According to ML-DFT (r2SCAN), trigonal Sr$_3$Ge$_2$O$_5$(OH)$_4$ (P31m, #157) has an estimated E$_g$ of 4.06 eV.